Surrogate-model predictions

With estimated HSE06, we obtain for a F–N defect pair (F_{i}–N_{i}) in 4H-carborundum an E_bind (energy cost of separating the pair) for (F_{i}-N_{i}) (q = +1) formed from F_{i} (q = +1) + N_{i} (q = 0) of 1.81 eV.